Rough figures, taken from calculations and perturbed at random

- diamond (C), N on the C sublattice and P substituting for C on neighbouring sites: approximate HSE06 +1/0 level, VBM-referenced 2.69 eV
- zinc-blende InP, O on P's site next to O on P's site: approximate HSE06 binding energy of the pair in charge state 0 0.9 eV
- wurtzite BeO, fluorine at an oxygen site beside boron substituting for beryllium: approximate HSE06 (remark: B_Be–F_O(-4) can rearrange into a lower defect; B_Be–F_O(-4) may not be converged; B_Be–F_O can rearrange into a lower defect; B_Be(-4) can rearrange into a lower defect; B_Be(-4) may not be converged; some electrons of F_O(-3) may be the host's own) binding energy with the Fermi level at the conduction band's bottom -0.14 eV
- wurtzite GaN, Mn at a Ga site next to O in place of one N atom: approximate HSE06 binding energy evaluated at the conduction band's bottom 0.46 eV